Machine-learning estimates, not calculations

β-Si3N4, C on Si's site next to P on N's site by ML-HSE06 → pair binding energy (C_Si(+1) + P_N(+2) → C_Si–P_N(+3)) 2.9 eV
wurtzite AlN, Cr at an interstitial site immediately neighbouring the C_Al substitutional defect by ML-predicted HSE06 → pair binding energy at total charge 0 3.15 eV